Estimates, from a fitted model

# ML-estimated energy gap [eV]; ML-estimated high-frequency permittivity; ML-estimated highest zone-centre phonon frequency [cm⁻¹]
Li1 Sn1 Te2, 0.41 13 247
Mg<sub>2</sub>Ge<sub>0.11</sub>Si<sub>0.89</sub>, 0.80 14 286
Cd4 F1 Fe3 O9 Sr1, 2.21 4.8 645
Ga3 S6 Y1, 2.90 5.7 407
V3Bi(SrO4)3, 2.64 4.0 905
Ag4 Hf1 Se4, 1.40 7.2 233
Mn<sub>2.94</sub>Pd<sub>0.06</sub>Si<sub>2</sub>Te<sub>6</sub>, 1.13 10 481
YbH<sub>3</sub> (ytterbium(III) hydride), 1.81 7.3 1538
Tm<sub>0.96</sub>Eu<sub>0.04</sub>VO<sub>4</sub> [I4<sub>1</sub>/amd], 3.75 4.0 902
Al<sub>1.92</sub>B<sub>0.08</sub>O<sub>3</sub>, 7.97 2.7 1050
Cd1 Mg1 S2, 3.52 4.4 348
Al<sub>0.39</sub>GeIn<sub>1.61</sub>Li<sub>2</sub>Se<sub>6</sub>, 2.44 5.8 404
Mn0.5Mg0.5Se, 2.92 5.7 248
Ge1 K2 Se4 Sr1, 2.75 4.6 285
GaN0.75As0.25, 1.62 7.0 614
Nd4 O4 Te3, 1.61 8 434
Cs2Mg3Te4, 3.22 4.6 276
Ba1 Ni1 O1 Se1, 0.77 6.5 516
Cs2ZnSn3Te8, 1.16 7.1 220
Ga1 Na3 Se3, 2.75 4.3 272
Ba12MgSi4P14, 1.35 7.8 494
NaSi<sub>2</sub>N<sub>2.92</sub>O<sub>0.08</sub>, 5.42 3.7 1058
Lu2 O4 Zn1, 4.60 3.7 661
Eu2 Ge2 Ni1 S6 Te1, 1.66 6.8 425
Tl0.95In0.05Te2Cl, 1.21 10 206
Cr2 Cs3 Ge3 I15, 1.43 5.6 218
AgPt0.46Sn0.54I3, 1.23 6.6 185
ZnIn2Se3.3Te0.7, 1.71 6.9 222
Ca3 Fe2 Ir1 O9, 0.96 6.8 703
Li2 Mo1 S4, 2.23 4.7 538
Ca<sub>0.03</sub>Ba<sub>1.97</sub>MgB<sub>2</sub>O<sub>6</sub>, 6.64 3.2 1216
Ba1 Cu2 K2 S4, 1.42 5.3 365